Source of all values: a machine-learned model estimating the named method's output, not calculations or measurements. Some random noise has been added.

The estimated HSE06 hybrid DFT value of the binding energy (positive if they attract) (between neutral defects) for a defect pair of B at the In position and an interstitial C atom in zinc-blende InP (F-43m) is 2.14 eV.
Using estimated HSE06 hybrid DFT, we find that the binding energy E_b for neutral pair from neutral constituents (positive = bound) for O on Se's site next to interstitial Ti in 2H-WSe2 (P63/mmc) is 1.43 eV.
Estimated HSE06 hybrid DFT association energy for neutral pair from neutral constituents (energy released on pairing) for the Hf_B–V_B complex in c-BN: 5.91 eV.
Checked the estimated HSE06 hybrid DFT binding energy (positive if they attract) (between neutral defects) for the aluminum vacancy neighboring molybdenum incorporated on the lanthanum sublattice in rhombohedral perovskite LaAlO₃ and got 2.1 eV.
Modelling the complex formed by manganese replacing aluminum and ruthenium replacing aluminum in aluminum nitride (AlN) with estimated HSE06 hybrid DFT, one finds that the pairing energy (neutral defects, energy cost of separating the pair) is 1.0 eV.
Here the binding energy (positive if they attract) (between neutral defects) for the bismuth-tin pair (Bi_O–Sn_Ce) in ceria (cerium(IV) oxide) is given by estimated HSE06 hybrid DFT as 4.2 eV.
When a defect pair of P on the O site and Ru on the Al site in θ-Al$_{2}$O$_{3}$ (C2/m) is treated with estimated HSE06 hybrid DFT, the E$_{b}$ (neutral defects, isolated defects minus complex) is 1.0 eV.
If estimated HSE06 hybrid DFT is used for Nb on Be's site next to W on Be's site in wurtzite BeO (P63mc), the resulting E_bind for neutral defects (> 0 is attractive) is 2.0 eV.
Result for interstitial Mo next to interstitial Ti in ceria (CeO2) (Fm-3m), estimated HSE06 hybrid DFT level, pairing energy for neutral pair from neutral constituents (energy cost of separating the pair): 0.6 eV.
The E_b (energy released on pairing) for neutral pair from neutral constituents for a P–Ni defect pair (P_O–Ni_Zn) in wurtzite ZnO (P63mc, no. 186), according to estimated HSE06 hybrid DFT, is 2.52 eV.
